Output of a DFT surrogate for known or invented materials:

[ML-r2SCAN+rVV10] Cu (111) deposited on SrMoO3 (110) (remark: this method failed a lab check): reversible work per unit area to separate the interface into two free surfaces = 1.50 J/m2
[ML-r²SCAN] Cs10MnLa9O20(OH)4 (Pc, monoclinic): optical dielectric constant calculated with r2SCAN = 3.76
[an ML model of the study of adsorption in HSE06+D4 (starting from r2SCAN's structures)] La2Ge3(010) surface (Immm, orthorhombic): N adsorption energy (HSE06+D4) = -0.73 eV
[ML-r2SCAN+rVV10] Mg3CrN4 (I-42m, tetragonal): valence-band hole effective mass = 1.84 m_0
[ML-HSE] glassy Ge26As12Se62 (remark: a learned potential made the glass): predicted Eg (without band tails) = 2.20 eV
[ML-r2SCAN with HSE06 band edges] VIr on Ge(110) (remark: this method failed a lab check): n-type barrier height = 0.57 eV
[ML-r²SCAN] Mg4PdPt15 (P4/mmm, tetragonal): rigidity modulus = 83 GPa
[ML-GW (G0W0@HSE06)] K7In2IO10 (C2/m, monoclinic): predicted band-gap energy = 4.59 eV
[ML-r²SCAN] CdSr3O4 (P3m1, trigonal): Tr(κL)/3 of the isotopically pure material at 300 K (BTE, r2SCAN functional) = 6.2 W m-1 K-1
[ML-HSE06 with spin-orbit coupling where it matters, averaged at 300 K, over all directions] ordered Al0.25In0.75BiP2 (Pm, monoclinic): average hole effective mass (HSE06) = 0.318 m_0
[ML-r2SCAN+rVV10] Fm-3m K2S(110) on Ia-3 Y2O3(110) (remark: this method failed a lab check): work per unit area to separate the interface into two free surfaces = 0.80 J/m2
[ML-HSE06 + spin-orbit coupling] AlAs0.5625Sb0.4375/Al0.5625Ga0.4375As0.25Sb0.75 heterojunction grown on In0.555Ga0.445As(110) (remark: this method failed a lab check): hole barrier from AlAs0.5625Sb0.4375 into Al0.5625Ga0.4375As0.25Sb0.75 = -0.54 eV